Properties predicted by machine learning:

- tetragonal SrCd2Sn2O7 (I4/mmm): ML-r2SCAN+U shifted to the HSE06 gap refractive index extrapolated to infinite wavelength 1.99
- monoclinic H18Pb16C8I3 (P2_1/m): ML-r2SCAN+rVV10 shifted to the HSE06 gap refractive index extrapolated to infinite wavelength 2.91
- K2Hg3F8 (C2/m): ML-r2SCAN shifted to the HSE06 gap refractive index extrapolated to infinite wavelength 1.545
- monoclinic Ba3Sc2HgTeF11 (Pm): ML-r2SCAN shifted to the HSE06 gap refractive index extrapolated to infinite wavelength 1.94
- Mg2ZrO4 (P-4m2): ML-r2SCAN shifted to the HSE06 gap refractive index extrapolated to infinite wavelength 1.83
- NaBrF (I4/mmm): ML-r2SCAN shifted to the HSE06 gap refractive index extrapolated to infinite wavelength 1.76
- trigonal tungsten tetrabromide oxide (WOBr4) (P3): ML-r2SCAN+rVV10 shifted to the HSE06 gap refractive index extrapolated to infinite wavelength 2.49
- monoclinic SrPt(NO4)2 (C2/m): ML-r2SCAN shifted to the HSE06 gap refractive index extrapolated to infinite wavelength 1.87
- monoclinic B13H14F2Ti (C2/c): ML-r2SCAN+rVV10 shifted to the HSE06 gap refractive index extrapolated to infinite wavelength 1.73
- triclinic K4LiCd3Br11 (P-1): ML-r2SCAN+rVV10 shifted to the HSE06 gap refractive index extrapolated to infinite wavelength 1.81
- orthorhombic Fr2AgFeF6 (Immm): ML-r2SCAN+U shifted to the HSE06 gap refractive index extrapolated to infinite wavelength 1.65
- trigonal lanthanum orthoniobate (LaNbO4) (P3_121): ML-r2SCAN shifted to the HSE06 gap refractive index extrapolated to infinite wavelength 1.98
- monoclinic Zn3OSe2 (C2/c): ML-r2SCAN shifted to the HSE06 gap refractive index extrapolated to infinite wavelength 2.46
- trigonal MgTaO3 (P-3c1): ML-r2SCAN shifted to the HSE06 gap refractive index extrapolated to infinite wavelength 2.31
- monoclinic SiAsGa (C2): ML-r2SCAN+rVV10 shifted to the HSE06 gap refractive index extrapolated to infinite wavelength 3.39
- monoclinic K2CaCdBr3Cl3 (Cc): ML-r2SCAN+rVV10 shifted to the HSE06 gap refractive index extrapolated to infinite wavelength 1.73
- Ag3AlGeO5 (Pna21): ML-r2SCAN shifted to the HSE06 gap refractive index extrapolated to infinite wavelength 2.04
- monoclinic In3BiCl7 (Cm): ML-r2SCAN+rVV10 shifted to the HSE06 gap refractive index extrapolated to infinite wavelength 2.17
- RbTl2F8 (C2/m): ML-r2SCAN shifted to the HSE06 gap refractive index extrapolated to infinite wavelength 1.68
- cubic Na3SbTe3 (F-43m): ML-r2SCAN+rVV10 shifted to the HSE06 gap refractive index extrapolated to infinite wavelength 2.61
- Fr2PdS2 (Immm): ML-r2SCAN+rVV10 shifted to the HSE06 gap refractive index extrapolated to infinite wavelength 2.38
- monoclinic CdSnBr4 (C2/m): ML-r2SCAN+rVV10 shifted to the HSE06 gap refractive index extrapolated to infinite wavelength 2.18
- trigonal RbBiSnI6 (P312): ML-r2SCAN+rVV10 shifted to the HSE06 gap refractive index extrapolated to infinite wavelength 2.27
- triclinic C8H6ClN3O2 (P-1): ML-r2SCAN+rVV10 shifted to the HSE06 gap refractive index extrapolated to infinite wavelength 1.84